Estimated by a model fitted to DFT

{"formula": "baddeleyite-type HfO2", "case": "P-on-O substitution and the Sn_Hf substitutional defect on neighbouring sites", "xc": "ML-estimated HSE06", "remark": "shallow levels aren't counted", "ε(+3/-1) referenced to the valence band edge [eV]": 2.42}